Estimated by a model fitted to DFT

Formula & Space group & System & Theory & Result \\
\hline
polar orthorhombic HfO2 & Pca21 & nearest-neighbor pair of a Co_i interstitial and Y at a Hf site & ML-estimated HSE06 & neutral binding energy 4.17 eV \\
wurtzite AlN & - & Sr_Al substitutional defect directly beside the As_N substitutional defect & ML-estimated HSE06 & binding energy with pair and constituents neutral 1.01 eV \\
cubic In2O3 & - & complex of beryllium on the indium site and beryllium on the indium site & ML-HSE06 & binding energy associated with Be_In(0) + Be_In(+1) → Be_In–Be_In(+1) 1.13 eV \\
monoclinic ZrO2 & - & Nb at a site normally held by Zr next to Na on the Zr sublattice & ML-predicted HSE06 & binding energy (attraction positive) for Na_Zr(-3) + Nb_Zr(-1) → Na_Zr–Nb_Zr(-4) -0.49 eV \\